Estimates, from a fitted model

# ML-estimated thermal conductivity [W/(m K)]; ML-estimated volume per atom [Å³]
In₂Nb₃S₆ 3.3 20.7
ClTi 4.1 19.16
Ba₂C₂Yb 1.9 27.2
Cd₂Ge 12 22.7
Sn0.96In0.04S 1.2 24.7
Ga₂O₇Si₂ 7.9 10.92
tetragonal F₄Ir (space group I4/mmm) 3.5 12.95
BaInP 1.4 30.2
KLuH₄P₂CO₇ 1.4 11.91
SrTe₃ 2.0 32.5
SrSiAs2 3.6 25.1
Gd₁.₉Ho₀.₁Mo₅ 18 19.04
tetragonal AsKSr (space group P4/nmm) 1.6 34.1
O₂TeZn₃ 3.7 16.46
Be₃Cl₉MgNa 1.3 22.7
hexagonal ErMn₆Si₆ (space group P6/mmm) 7.2 13.00
SbScSn 19 23.9
CuCo₀.₃₉Ba₁.₆₁S₄ 0.9 23.1
As₄Se₁₀ 1.3 27.0
AlAs₅Ti₃ 7.1 17.33
EuHfMg2SiS7 1.0 21.6
Ba4SiSe6 0.78 31.0
Tl5As3S7 0.64 26.1
As₃Ni 16 17.59